This document contains no calculations or measurements, only machine-learned estimates of what each named method would give. Some random noise has been added.

This section concerns a single Zr interstitial at the YSn3/Ge(100) interface (remark: an idealized interface), whose dopant segregation energy (positive if the dopant prefers the semiconductor interior to every interface site) in ML-predicted DFT (r2SCAN) is -2.5 eV.
The ML-predicted DFT (r2SCAN) prediction for the interfacial segregation energy of the IrSn/Si(100) interface with a single W interstitial (remark: an idealized interface) is -2.3 eV.
For a system consisting of Mg(0001) deposited over Zr at 11.8 atoms per nm² on calcium hexaboride-type LaB6(111) (remark: this method has passed no lab check, and failed one on pairs that react), the ML-predicted r2SCAN+rVV10 relaxed work of separation is 1.94 J/m2.
Applied to Cr on Ge's site next to Ta on Ge's site in diamond-cubic Ge (Fd-3m), ML-predicted hybrid DFT (HSE06) gives the binding energy (positive if they attract) (between neutral defects) as 2.0 eV.
For Mg incorporated on the In sublattice paired with H in an interstitial position (Mg_In–H_i) in InGaZnO4 (P2/m, monoclinic, ordered alloy), the complex binding energy (neutral pair from neutral constituents, positive means attraction) expected from ML-predicted hybrid DFT (HSE06) is 3.0 eV.
Density functional theory with ML-predicted DFT (r2SCAN) puts the relaxed interfacial work of separation for the Cd(0001)/B-terminated aluminium diboride-type AlB2(0001) junction incorporating Cl impurities at 1.8e14 cm⁻² (remark: not checked against measurements) at 0.9 J/m2.
For the energy of segregation (dopant at the optimal interface site minus dopant in the semiconductor) for Hf at an interstitial site at the buried interface of YB2 (relaxed from COD 1510853)-covered Si(100) (remark: an idealized interface), the ML-predicted DFT (r2SCAN) value is -2.2 eV.
Method: ML-predicted hybrid DFT (HSE06); property: E_bind (neutral pair from neutral constituents, isolated defects minus complex); structure: the Ni_i-Te_N complex in wurtzite gallium(III) nitride; value: about 0.6 eV.
The ML-predicted r2SCAN+rVV10 data give the relaxed interfacial work of separation for Co(0001) in contact with rock salt-type TiN(110) across an interface containing S at a dose of 6.3e14 cm^-2 (remark: this method has passed no lab check, and failed one on pairs that react) as about 1.5 J/m2.
When the Al(111)/C49-type HfSi2(101) stack with F at 6.7 atoms per nm² between the layers (remark: not checked against measurements) is treated with ML-predicted DFT (r2SCAN), the film-substrate work of separation (including relaxation, with the impurity remaining on the surface where it is more stable) is 0.69 J/m2.
